Ti₄BeB₇ (P6₃/mmc, hexagonal) was studied in ML-r²SCAN, where its shear modulus equals 249 GPa.

ZrFe₁₀Ge (P6/mmm, hexagonal) was studied in ML-r²SCAN, where its shear modulus equals 75 GPa.

Within ML-r²SCAN, CaYPtCu (Amm2, orthorhombic) is found to have a shear modulus of 27 GPa.

Sc₃Zn₃NiGe₂ (P6̄2m, hexagonal) was studied in ML-r²SCAN, where its shear modulus equals 65 GPa.

Hf₇Al₄Co₃PdPt₃ (I4̄m2, tetragonal) was studied in ML-r²SCAN, where its shear modulus equals 74 GPa.

GdTaGe (P6̄2m, hexagonal) was studied in ML-r²SCAN, where its shear modulus equals 63 GPa.

Within ML-r²SCAN, CsCl-type KF is found to have a shear modulus of 21 GPa.

YScMg (Pnma, orthorhombic) was studied in ML-r2SCAN+rVV10, where its shear modulus equals 25 GPa.

Within ML-GGA-PBEsol, Ho2Au2In (P4/mbm) is found to have a shear modulus of 37 GPa.

Within ML-r²SCAN, CsScTe2 (I4/mcm) is found to have a shear modulus of 9 GPa.

Within ML-r²SCAN, Mg4Au3In (P4/mmm) is found to have a shear modulus of 24 GPa.

Within ML-r²SCAN, Y₃C₂Br (I4/m, tetragonal) is found to have a shear modulus of 55 GPa.

Within ML-r2SCAN+rVV10, CaAl₂In₂SnSe₈ (P4/nbm, tetragonal) is found to have a shear modulus of 20 GPa.

Au3Zn (P-31m) was studied in ML-r2SCAN+rVV10, where its shear modulus equals 22 GPa.

Na₅TePd₅Se (P4₃32, cubic) was studied in ML-r²SCAN, where its shear modulus equals 19 GPa.

C₄H₃KCl₂O₂S (P2/c, monoclinic) was studied in ML-r2SCAN+rVV10, where its shear modulus equals 7 GPa.

Within ML-r²SCAN, CaPd₂Ag₁₀ (Fmmm, orthorhombic) is found to have a shear modulus of 29 GPa.

LaHf₃Rh₄ (R3̄m, rhombohedral) was studied in ML-r²SCAN, where its shear modulus equals 40 GPa.

HfMgZrSb₂O₁₀ (Immm, orthorhombic) was studied in ML-r²SCAN, where its shear modulus equals 104 GPa.

Within ML-r²SCAN, Cu4GaP10 (R3m) is found to have a shear modulus of 48 GPa.

Within ML-r²SCAN, Th₆GaCo₂Ge₂Os (P1, triclinic) is found to have a shear modulus of 33 GPa.

Within ML-r2SCAN+rVV10, AuGaSiF₆ (P4̄2₁m, tetragonal) is found to have a shear modulus of 16 GPa.

Within ML-r²SCAN, SrHfSi₂O₇ (C2, monoclinic) is found to have a shear modulus of 69 GPa.

Y₂MgP (P6̄m2, hexagonal) was studied in ML-r2SCAN+rVV10, where its shear modulus equals 29 GPa.